Machine-learning estimates, not calculations

Task: estimate the ML-r²SCAN+rVV10 result for cubic HoTl (111) on top of hexagonal NbAu2 (10-10).
Answer: work of separation per unit area 3.4 J/m²

Q: What does ML-r²SCAN+rVV10 give for monoclinic Pt3Si (110) on top of trigonal MgO2H2 (0001) (remark: this method failed a lab check: work of separation)?
A: The work of separation per unit area is 0.5 J/m².